In place of calculations or measurements, all entries below give a machine-learned model's estimate of what the named method would yield. Some random noise has been added.

Checked the ML-DFT-r2SCAN relaxed work of separation (cost per unit area of detaching the film, with the impurity on the more favourable face) for Au(111) on Ti-terminated PbTiO3(100) with 0.44 ML of nitrogen between them (remark: not checked against measurements) and got 0.03 J m-2.
Result for the C_Si substitutional defect where CaAl2 (relaxed from COD 1010450) meets Si(001) (remark: an idealized interface), ML-DFT-r2SCAN level, segregation energy per atom (most stable interface position minus a position inside the semiconductor): -0.27 eV.
When an extra tantalum atom between lattice sites in the interfacial region of RhGa/Si(001) (remark: an idealized interface) is treated with ML-DFT-r2SCAN, the dopant segregation energy (positive if the dopant prefers the semiconductor interior to every interface site) is -1.91 eV.
In this work, the pair binding energy (positive = bound) for neutral pair from neutral constituents for a Ti interstitial defect complexed with substitutional Zn (Ti$_\text{i}$–Zn$_\text{Ge}$) in diamond-cubic germanium at the ML-DFT-HSE06 level is 1.6 eV.
For a system consisting of the magnesium-on-Si substitution located at the Si(110)/Nb3Sn (relaxed from COD 1523423) boundary (remark: an idealized interface), the ML-DFT-r2SCAN dopant segregation energy is about -2.9 eV.
For Co(0001)/Si2N2O(110) with 5.3 atoms of manganese per square nanometre between film and substrate (remark: not checked against measurements), we find the ML-DFT-r2SCAN work of separation to be 2.3 J m-2.
When As on S's site next to F on S's site in zinc-blende ZnS (F-43m) is treated with ML-DFT-HSE06, the pairing energy (> 0 is attractive) for neutral pair from neutral constituents is about 3.1 eV.
Modelling B_C–Co_i in cubic diamond (C) with ML-DFT-HSE06, one finds that the binding energy E_b for neutral defects (positive = bound) is 5.7 eV.
Property: binding energy (positive if they attract) (between neutral defects); system: the aluminum–germanium complex (Al_i–Ge_Si) in diamond cubic Si; ML-DFT-HSE06 value: 0.0 eV.
ML-DFT-r2SCAN relaxed work of separation (impurity left on the energetically preferred surface) for a film of CuZn(110) on GaN(10-10) with chlorine at a dose of 5.1e14 cm^-2 at the interface (remark: not checked against measurements): 0.35 J m-2.
